Panel (b): Ti2FeRh, room-temperature ML-estimated formation enthalpy -0.73 eV/atom.